Compound	Symmetry	Functional	Remark	Predicted band gap [eV]
elpasolite Rb₂NaErF₆	-	ML-GW (G0W0 from HSE06)	4f levels left out	11.22
Nb₃Pt₂Sb₃	Cmcm	ML-HSE06	-	0.00
CoRuF₆	P1	ML-HSE06	-	2.43
GeN₂S₂	C2/m	ML-HSE06	-	2.62
Sr3TaSe2O9	P2	ML-HSE06	-	1.24
C₁₁H₁₀Cl₂N₂PdO	P-1	ML-HSE06	-	3.30
Li₂MnBiI₃Cl₁₂	C2/c	ML-HSE06	-	1.41
Sc₅Bi₄Te	R-3m	ML-HSE06	-	0.00
Ba₂GeSe₄	Ama2	ML-DD-r2SCANH with spin-orbit coupling	-	3.28
Nb₄InB₂S	P4mm	ML-HSE06	-	0.00
Tl₂Na₄Mg₃Ge₄S₁₆	I-42d	ML-HSE06	-	2.82
CrUBr₆	Pmna	ML-HSE06	-	2.41
Sr₄Si₆O₁₉	I23	ML-HSE06	-	4.80
platinous bromide	Pnnm	ML-HSE06	-	2.36
Ca₃Sn₂C₂	Cmmm	ML-HSE06	-	0.00
BaV₃Se₃	P6₃/m	ML-HSE06	-	0.11
ZrVNi4	F-43m	ML-HSE06	-	0.00
KMg₄SbTe₃	P-3m1	ML-HSE06	-	1.97
Cu₂SBr	I-42d	ML-HSE06	-	0.00
Si₂CdCuO₆	P2₁/c	ML-HSE06	-	4.11
Ge₃F₄Br₂	Fdd2	ML-HSE06	-	4.32
Sr₃CoON₂	P4/mmm	ML-HSE06	-	2.23
PbSiSe₄	P-42m	ML-HSE06	-	0.60
Ti₆NiIr₆PtSe₇	C2/m	ML-HSE06	-	0.23
LiGe2Te3	C2/m	ML-HSE06	-	0.35
LiTi₄Mn₃Cl₂F₂₀	C2/c	ML-HSE06	-	2.92
Ba₉Mg₃H₂₀F₄	P1	ML-HSE06	-	3.88
BaSc₂GeS₆	C2/c	ML-HSE06	-	2.55
NaAlSi₂C₃	Cmc2₁	ML-HSE06	-	2.99
Ga₂Al₂GeO₈	C2/m	ML-G0W0 with spin-orbit coupling	-	6.09
Tc₃Mo₂Br₁₀F₁₀	P321	ML-HSE06	-	1.34
F₉H₇NS	P6₃/mmc	ML-HSE06	-	8.33